# Approximate values from a learned model (not first-principles results)

crystal, space group, system, method, remark, result
SrP2, P21/c, Si on P's site, ML-r2SCAN with HSE06 band edges, further charges may be stable, transition level above valence band (+1/0) 0.2 eV
Ba2Hg2S3Cl, Pmn21, -, ML-HSE06, -, predicted band gap 1.2 eV
monolayer PdS2 on Zn(10-10), -, -, ML-r2SCAN+rVV10 with HSE06 band edges, this method failed a lab check, electron barrier 0.5 eV
amorphous Hf0.19As0.24Se0.57, -, -, ML-r2SCAN+rVV10, a learned potential made the glass, formation energy -0.7 eV/atom